Estimated by a model fitted to DFT

formula	symmetry	case	method	remark	result
Si-I	-	F_i defect immediately neighbouring a single Cl interstitial	estimated HSE06	-	binding energy (positive if they attract) (Cl_i(+1) + F_i(+1) → Cl_i–F_i(+2)) 0.17 eV
SiC	F-43m	Ti hopping via vacancies, 3C, on Si's site, paired with a vacancy of Si, charge -2	surrogate r2SCAN	-	migration barrier 4.05 eV
quartz-type GeO2	-	As substituting for O paired with substitutional La on the Ge sublattice	surrogate HSE06	-	binding energy associated with As_O(+1) + La_Ge(+1) → As_O–La_Ge(+2) 4.28 eV
wurtzite AlN	-	Sc on Al's site next to interstitial Li	surrogate HSE06	-	binding energy (positive if they attract) (Fermi level at the valence band's top) 0.18 eV
zinc-blende GaAs	-	one C atom in an interstitial position with one B atom in place of a host Ga atom as its nearest neighbour	surrogate HSE06	shallow levels aren't counted	thermodynamic +2/+1 level above the valence band 0.11 eV
TiC	Fm-3m	vacancy-assisted Pt on C sites (with V_C), rock-salt	ML-r2SCAN	-	energy barrier for diffusion (excluding formation) 4.92 eV
HfZrO4	Pc	Fe at a Hf site paired with a C atom at an interstitial site, an ordered alloy	ML-HSE06	shallow levels aren't counted	+4/+3 level relative to the VBM 0.48 eV
InGaZnO4	P2/m	La_In substitution next to Li in place of one Zn atom, an ordered alloy	ML-predicted HSE06	-	binding energy of the pair in charge state +1 0.26 eV
cubic diamond (C)	-	Sc on the C site beside a Ge_C substitution	ML-predicted HSE06	-	binding energy of the neutral pair -0.13 eV
monoclinic HfO2	-	complex of an interstitial Li atom and a vacant O site at nearest-neighbour separation	ML-predicted HSE06	-	complex binding energy for total charge +3 -0.17 eV
wurtzite GaN	P63mc	substitutional B on the Ga sublattice paired with W replacing a Ga atom	surrogate HSE06	shallow levels aren't counted	transition level above valence band (+3/+2) 1.3 eV
GaSb	F-43m	Ni migration by the vacancy mechanism, zinc-blende, on Ga's site, paired with a vacancy of Ga, charge +2	ML-estimated HSE06	-	rate-limiting migration barrier 1.66 eV
Ti	P63/mmc	Se(Ti) diffusing via V(Ti), hcp	ML-estimated r2SCAN	-	migration barrier 1.09 eV
GaP	F-43m	O on P moving with a neighbouring V_P with charge +2, zinc-blende	estimated r2SCAN	-	migration barrier 2.59 eV
2H-WSe2	P63/mmc	nearest-neighbor pair of a beryllium interstitial and a beryllium atom at an interstitial site	ML-predicted HSE06	-	binding energy evaluated at mid-gap 0.2 eV
theta-Al2O3	C2/m	Ga_Al-Mo_Al complex	ML-HSE06	-	binding energy (positive if they attract) (Ga_Al(0) + Mo_Al(-2) → Ga_Al–Mo_Al(-2)) 0.07 eV